Predictions of a model fitted to DFT for known or invented materials (not calculations).

We ran ML-r2SCAN+rVV10 with HSE06 band edges on ML WSi2N4/Au(111) (remark: this method failed a lab check) and found that its n-type SBH is 1.56 eV. When monolayer Bi2Te3 on HfSiS is calculated with ML-r2SCAN+rVV10 with HSE06 band edges (remark: this method failed a lab check), the n-type SBH is -0.31 eV. When monolayer MoS2 on Ti3C2Cl2 is calculated with ML-r2SCAN+rVV10 with HSE06 band edges (remark: this method failed a lab check), the n-type SBH is 0.47 eV. We ran ML-r2SCAN+rVV10 with HSE06 band edges on ML ZrSe2/Ti(10-11) (remark: this method failed a lab check) and found that its n-type SBH is 0.41 eV. When monolayer MoSSe (S side down) on PdBi2 is calculated with ML-r2SCAN+rVV10 with HSE06 band edges (remark: this method failed a lab check), the n-type SBH is 0.19 eV. We ran ML-r2SCAN+rVV10 with HSE06 band edges on ML MoSi2N4/NiAl(110) (remark: this method failed a lab check) and found that its n-type SBH is 1.02 eV. When ML α-In2Se3 (tetrahedral In down)/Ir(110) is calculated with ML-r2SCAN+rVV10 with HSE06 band edges (remark: this method failed a lab check), the n-type SBH is 0.11 eV. We ran ML-r2SCAN+rVV10 with HSE06 band edges on ML PtTe2/Au(100) (remark: this method failed a lab check) and found that its n-type SBH is 0.79 eV. When ML MoSSe (S side down)/VS2 is calculated with ML-r2SCAN+rVV10 with HSE06 band edges (remark: this method failed a lab check), the n-type SBH is 1.11 eV. We ran ML-r2SCAN+rVV10 with HSE06 band edges on ML phosphorene/In(001) (remark: this method failed a lab check) and found that its n-type SBH is 0.35 eV. We ran ML-r2SCAN+rVV10 with HSE06 band edges on ML MoSSe (S side down)/ZrSiTe (remark: this method failed a lab check) and found that its n-type SBH is 0.63 eV. When ML SnO/Rh(100) is calculated with ML-r2SCAN+rVV10 with HSE06 band edges (remark: this method failed a lab check), the n-type SBH is 2.08 eV. We ran ML-r2SCAN+rVV10 with HSE06 band edges on ML Bi2Te3/Sn(101) (remark: this method failed a lab check) and found that its n-type SBH is -0.65 eV. We ran ML-r2SCAN+rVV10 with HSE06 band edges on ML BiOBr/Cu(110) (remark: this method failed a lab check) and found that its n-type SBH is -0.58 eV. When ML arsenene/Ni(111) is calculated with ML-r2SCAN+rVV10 with HSE06 band edges (remark: this method failed a lab check), the n-type SBH is 0.86 eV. We ran ML-r2SCAN+rVV10 with HSE06 band edges on ML MoTe2/PdTe2 (remark: this method failed a lab check) and found that its n-type SBH is 0.84 eV. When ML HfSe2/Cu(100) is calculated with ML-r2SCAN+rVV10 with HSE06 band edges (remark: this method failed a lab check), the n-type SBH is 0.20 eV. When monolayer α-In2Se3 (octahedral In down) on Pd(100) is calculated with ML-r2SCAN+rVV10 with HSE06 band edges (remark: this method failed a lab check), the n-type SBH is -0.15 eV. We ran ML-r2SCAN+rVV10 with HSE06 band edges on ML PtS2/1T-TaSe2 (remark: this method failed a lab check) and found that its n-type SBH is 0.77 eV. When ML SnSe2/ZrSiTe is calculated with ML-r2SCAN+rVV10 with HSE06 band edges (remark: this method failed a lab check), the n-type SBH is 0.24 eV. When ML PdSe2/Sn(101) is calculated with ML-r2SCAN+rVV10 with HSE06 band edges (remark: this method failed a lab check), the n-type SBH is 0.69 eV. We ran ML-r2SCAN+rVV10 with HSE06 band edges on ML MoTe2/TaS2 (remark: this method failed a lab check) and found that its n-type SBH is 1.43 eV. We ran ML-r2SCAN+rVV10 with HSE06 band edges on monolayer MoSSe (Se side down) on Ir(111) (remark: this method failed a lab check) and found that its n-type SBH is 1.02 eV. We ran ML-r2SCAN+rVV10 with HSE06 band edges on ML HfS2/PdTe2 (remark: this method failed a lab check) and found that its n-type SBH is 0.29 eV.